Task: estimate the ML-r2SCAN+rVV10 result for glassy Si0.81Zr0.13Sr0.06Ox (remark: a learned potential made the glass).
Answer: formation energy -3.08 eV/atom